Output of a DFT surrogate for materials that may not exist.

Crystal, Symmetry, Case, Method, Remark, Result
monolayer MoTe2/a-Sc0.8Zr0.2O1.6 interface, -, -, ML-r2SCAN with hybrid band edges, a learned potential made the glass; this method failed a lab check, electron tunneling barrier 2.13 eV
P63/mmc Nb2AlC(0001) on Pnma GdAlO3(100), -, -, ML-r2SCAN+rVV10 with HSE06 band edges, this method failed a lab check; 4f levels left out, electron injection barrier 2.42 eV
Ga7YO12, P-1, -, ML-DFT-r2SCAN, -, electronic contribution to the dielectric constant from r2SCAN 3.68
Y3TaO7, C2221, "gallium at an interstitial site, defect formation energy minimized over growth conditions", ML-r2SCAN with HSE06 band edges, further charges may be stable, formation energy (EF = Eg/2) 0.85 eV
NaLi2Sm3Mo6O24, C2/m, -, ML-DFT-r2SCAN, -, effective hole mass 9.3 m₀
monolayer GaS in contact with TiSe2, -, -, ML-r2SCAN+rVV10 with HSE06 band edges, this method failed a lab check, electron injection barrier 1.86 eV
Sn5Bi2O12, C2/m, -, ML-DFT-r2SCAN, -, bulk modulus K 135 GPa
Al12Zn6Ga12Ag15Pd10, P3m1, -, ML-DFT-r2SCAN, -, E_f -0.31 eV atom⁻¹
W3F7, P21/c, -, ML-DFT-r2SCAN, -, bulk modulus K 21.7 GPa
stack with a mixed oxide of carbon (50%) and yttrium (50%) between amorphous SiO2 and amorphous HfO2, -, -, ML-DFT-r2SCAN, a learned potential made the glass; this method failed a lab check; the HfO2 is largely crystalline, ΔVT -0.421 V
Fe2O(SeO4)2, C2/m, "(10-1) surface plane, from the bulk band edges", ML-DFT-HSE06, -, ionization potential 8.93 eV
"a-Se-S-Ge-Sb (29 at.% S, 27 at.% Ge and 13 at.% Sb, balance Se)", -, -, ML-r2SCAN+rVV10, a learned potential made the glass, formation energy relative to the pure elements -0.21 eV atom⁻¹
Os(0001)/Sr-terminated orthorhombic perovskite-structured SrHfO3(010) interface, -, -, ML-r2SCAN+rVV10 with HSE06 band edges, -, electron injection barrier 2.69 eV
Pd3Au2, Cmmm, (511) surface plane, ML-DFT-r2SCAN, -, workfunction 5.31 eV
Ni3Si on a diamond(100) substrate, -, -, ML-DFT-r2SCAN, -, γ_int 3.82 J/m2
amorphous hafnium yttrium silicon oxide (Hf0.75Y0.17Si0.08O1.915), -, -, ML-r2SCAN with HSE06's shift, a learned potential made the glass; this method failed a lab check, estimated Tauc band gap 5.57 eV
"face-centered cubic Al(100)/tetragonal GeO2(100) interface, coincidence cell 2", -, -, ML-r2SCAN+rVV10, this method failed a lab check, work of separation (WoS) 2.37 J/m2
junction between Al0.4375Ga0.5625As0.4375P0.5625 and AlP0.4375As0.5625 on a (001) GaAs substrate, -, -, ML-HSE06 + spin-orbit coupling, this method failed a lab check, valence band offset (first layer relative to the second layer) 0.30 eV
junction between PbHfO3 and SrTiO3 on a (001) SrZrO3 substrate, -, -, an ML model of a dielectric-dependent hybrid + spin-orbit coupling, this method failed a lab check, conduction band offset (second layer relative to the first layer) -0.59 eV
HgCdOSe, Pca21, -, ML-DFT-r2SCAN, -, modulus of rigidity (G) 13.4 GPa
LaRe2O5, P4/mbm, -, ML-r2SCAN+U, -, modulus of rigidity (G) 84 GPa
Ce2VN, Immm, (001) surface, ML-DFT-r2SCAN, -, surface formation energy 0.94 J/m2
Ti, Fm-3m, dilute W solute, ML-DFT-r2SCAN, -, heat of solution with respect to the pure elemental solute 0.59 eV
platinum mononitride, C2/m, -, ML-r2SCAN+rVV10, -, bulk modulus K 175 GPa
C11H11FO2, P21, (101) surface, ML-DFT-r2SCAN, -, ionization potential 5.80 eV
HfNiSb, F-43m, "neutral missing nickel atom, Ni-rich chemical potentials", ML-DFT-r2SCAN, -, energy of formation 0.11 eV
V2MnCu, P4/nmm, -, ML-DFT-r2SCAN, -, estimated energy gap 0.00 eV
zinc-blende AgI(100)/rhombohedral Al2O3(11-23) heterojunction, -, -, ML-r2SCAN+rVV10 with HSE06 band edges, -, valence band offset (film relative to the substrate) 1.76 eV
Ir2Be, P-3m1, -, ML-r2SCAN+rVV10, -, E_f -0.26 eV atom⁻¹
CsSnBiP2, C2/c, -, ML-DFT-r2SCAN, -, effective hole mass 0.79 m₀
calcium carbonate, C2/m, -, ML-DFT-r2SCAN, -, effective hole mass 3.00 m₀
Li6MgTe4, Cmcm, "(110) surface, from the bulk band edges", ML-DFT-HSE06, -, ionization potential 5.28 eV